GeZr3O8 (space group P1), Ge/Zr site exchange, charge: 0; ML-DFT (r2SCAN); swap energy ΔE_swap for two nearby atoms: 1.46 eV